ML-r2SCAN predicts that Mg6Ti6MnRe4C6 (P-3m1, No. 164) has a reflectance at 450 nm of 45.9 %. ML-r2SCAN predicts that Mg4PdAl (P21/m, No. 11) has a reflectance at 450 nm of 77.1 %. ML-r2SCAN predicts that Hf3Al6Ga2Au34 (Fmmm, No. 69) has a reflectance at 450 nm of 54.9 %. ML-r2SCAN gives Mn3NiAu4 (C2/m, No. 12) a reflectance at 450 nm of 55.1 %.